Neither calculated nor measured, every value below is a machine-learned model's estimate of what the named method would find. Some random noise has been added.

Within ML-predicted r2SCAN, the interfacial work of separation for an overlayer of Ru(0001) on Hf-ended aluminium diboride-type HfB2(0001) with 11.8 N atoms per square nanometre at the buried interface (remark: not checked against measurements) comes to 1.80 J/m².
At the ML-predicted r2SCAN+rVV10 level, the relaxed work of separation for Li(110) on HfC(110) (rock salt structure) with H impurities at 1.0e15 cm⁻² trapped beneath the film (remark: this method has passed no lab check, and failed one on pairs that react) is 2.1 J/m2.
The ML-predicted r2SCAN data give the relaxed separation energy per unit area for In(101)/FeB-type TiSi(001) with 1.25 ML of C between film and substrate (remark: not checked against measurements) as 0.3 J/m².
For Ru(0001) in contact with LiF(001) (rock salt structure) across an interface containing 9.2 atoms/nm² of S (remark: not checked against measurements), we find the ML-predicted r2SCAN work of separation (relaxed, with the impurity staying on whichever surface gives the lower energy) to be about 0.1 J/m².
For the relaxed separation work (lower of the values for leaving the impurity on the film or on the substrate) for Cd(0001) on lithium niobate-type LiNbO3(11-20) with 9.8e14 P atoms per square centimetre trapped beneath the film (remark: not checked against measurements), the ML-predicted r2SCAN value is 0.3 J/m2.
With ML-predicted r2SCAN, the interfacial work of separation (both surfaces relaxed, impurity retained by the one that binds it more strongly) for the Al3Sc(111)/TaN(001) (rock salt structure) interface after the addition of an amount of N equivalent to 0.85 ML (remark: not checked against measurements) is 1.75 J/m².
With ML-predicted r2SCAN+rVV10, the relaxed work of separation for the Pd(111)/olivine-type BeAl2O4(100) boundary decorated with C at 8.3 atoms per nm² (remark: this method failed a lab check: a work of adhesion's change between two substrates) is 1.2 J/m².
Estimated relaxed interfacial work of separation for TaN-ended tungsten carbide-type TaN(10-11) coated with Bi(0001), with Mg at 2.0 atoms per nm² at the boundary (remark: not checked against measurements) (ML-predicted r2SCAN): about 1.4 J/m2.
For the interface between Cu(001) and Al2O3(11-20) (corundum structure) containing 4.2 atoms/nm² of F (remark: not checked against measurements), we find the ML-predicted r2SCAN relaxed work of separation to be 1.56 J/m2.
What does ML-predicted r2SCAN give for the work of separation after relaxation of an overlayer of Sn(100) on Al2O3(0001) (corundum structure) with 4.3e14 H atoms per square centimetre at the buried interface (remark: not checked against measurements)? about 0.3 J/m2.
The entry for the interface between Rh(001) and B-ended aluminium diboride-type NbB2(0001) containing an amount of F equivalent to 0.38 ML (remark: not checked against measurements) records the ML-predicted r2SCAN film-substrate work of separation (including relaxation, with the impurity remaining on the surface where it is more stable) as 1.50 J/m².
Based on ML-predicted r2SCAN, the relaxed interfacial work of separation for the Au(001)/FeSi-type CoSi(110) boundary decorated with an amount of Cr equivalent to 0.40 ML (remark: not checked against measurements) is estimated at about 2.4 J/m².
ML-predicted r2SCAN relaxed work of separation for the Sb(0001)-on-CoSi(001) (FeSi structure) interface carrying Mn at 3/4 monolayer coverage (remark: not checked against measurements): 1.8 J/m2.
Here the relaxed work of separation (cost per unit area of detaching the film, with the impurity on the more favourable face) for the Ni(001)/tetragonal zirconia-type HfO2(101) stack with 2.2 atoms/nm² of B between the layers (remark: not checked against measurements) is given by ML-predicted r2SCAN as 1.1 J/m2.
In the ML-predicted r2SCAN description of a layer of W(110) on a substrate of rhombohedral perovskite-type LaAlO3(11-20) with 0.83 ML of N sandwiched between them (remark: not checked against measurements), the interfacial work of separation is 0.7 J/m2.
Next is the Ni(001)/rock salt-type SrO(001) boundary decorated with F at 0.44 monolayer coverage (remark: this method failed a lab check: a work of adhesion's change between two substrates), where ML-predicted r2SCAN+rVV10 puts the work of separation after relaxation at about 1.1 J/m².
Using ML-predicted r2SCAN, we find that the relaxed separation work for an overlayer of Pt(001) on Sr-ended orthorhombic perovskite-type SrHfO3(101) with B at 6.0 atoms per nm² at the buried interface (remark: not checked against measurements) is 2.3 J/m².
